Estimated by a model fitted to DFT

ML-estimated r2SCAN+rVV10 gives a film of cubic Ir₃Ge₇(100) on cubic Co₂MnAl(100) a work of separation of 3.13 J/m².

ML-estimated r2SCAN+rVV10 gives a film of hexagonal Ti₅Si₃(10-10) on orthorhombic RbO(011) (remark: this method failed a lab check: work of separation) a work of separation of 0.54 J/m².

ML-estimated r2SCAN+rVV10 gives a film of tetragonal Ba₂Nb₅O₉(001) on tetragonal Sn(110) a work of separation of 1.03 J/m².

ML-estimated r2SCAN+rVV10 predicts that a film of cubic Ti₃AlN(100) on tetragonal TaMoN(001) has a work of separation of 2.29 J/m².

ML-estimated r2SCAN+rVV10 predicts that Re(0001) on graphite-type C(0001) (remark: this method failed its lab check) has a work of separation of 0.71 J/m².

ML-estimated r2SCAN+rVV10 gives a film of orthorhombic LaYO₃(110) on cubic ZnRh₂O₄(111) a work of separation of 2.43 J/m².

ML-estimated r2SCAN+rVV10 gives P63/mmc LiO(10-10) on I41/amd CaCrO4(100) a work of separation of 0.45 J/m².

ML-estimated r2SCAN+rVV10 gives P63/mmc Ru(0001) on C2/c Al2Ge2O7(100) (remark: this method failed a lab check: work of separation) a work of separation of 1.26 J/m².

ML-estimated r2SCAN+rVV10 predicts that a film of cubic LiBr(110) on tetragonal CdZnTe₂(100) [zincblende (110)] has a work of separation of 0.22 J/m².

ML-estimated r2SCAN+rVV10 gives a film of hexagonal Sc₅Ge₃(0001) on cubic Al(100) a work of separation of 2.32 J/m².

ML-estimated r2SCAN+rVV10 predicts that a film of cubic C(110) on cubic MnS(100) has a work of separation of 1.54 J/m².

ML-estimated r2SCAN+rVV10 predicts that P63/mmc V2AlC(10-10) on P63/mmc V2GaC(10-10) has a work of separation of 5.01 J/m².

ML-estimated r2SCAN+rVV10 gives a film of tetragonal CuInSe₂(110) on hexagonal LaSeF(0001) a work of separation of 0.7 J/m².

ML-estimated r2SCAN+rVV10 predicts that a film of hexagonal Y₅Si₃(10-10) on orthorhombic AgCuS(110) (remark: this method failed a lab check: work of separation) has a work of separation of 2.95 J/m².

ML-estimated r2SCAN+rVV10 gives La(001) on LaInO₃(010) (remark: this method failed a lab check: a work of adhesion's change between two substrates) a work of separation of 3.94 J/m².

ML-estimated r2SCAN+rVV10 gives a film of hexagonal NbN(10-12) on cubic BaSnO₃(100) (remark: this method failed a lab check: work of separation) a work of separation of 3.39 J/m².